Estimates for ideal, clean interfaces

Crystal, Theory, Remark, Work per unit area to separate the interface into two free surfaces [J/m^2]
tetragonal CoGa₃(001)/tetragonal SnO(001) junction, estimated r²SCAN+rVV10, this method failed a lab check: work of separation, 1.02
tetragonal CuAl₂(101)/CrB-type TaB(010) junction, estimated r²SCAN+rVV10, -, 4.11